These calculated values have been blurred a little, so none is exact

We ran approximate r2SCAN on mobile interstitial As [+3] in Y3Al5O12 (space group Ia-3d) (garnet) and found that its migration barrier (along [1 1 1]) is 0.7 eV.
We ran approximate r2SCAN on Cr in interstitial configuration in charge state +3 in zircon, ZrSiO4 (unpaired electrons: 3) and found that its migration barrier (along [0 0 1]) is 1.54 eV.